1. ordered ZnTe₀.₆Se₀.₄ [I4̄m2], zinc–tellurium anti-site defect pair, charge: 0: ML-r2SCAN formation energy of a close antisite pair 5.22 eV